These calculated values have been blurred a little, so none is exact

Compound; Case; Method; Remark; Binding energy (positive if they attract) (Si_Hf(-2) + Ti_Hf(-1) → Si_Hf–Ti_Hf(-3)) [eV]
monoclinic HfO2; Si_Hf substitution next to titanium at a hafnium site; approximate HSE06; "some electrons of Si_Hf–Ti_Hf(-3) may be the host's own; some electrons of Si_Hf(-2) may be the host's own"; -0.17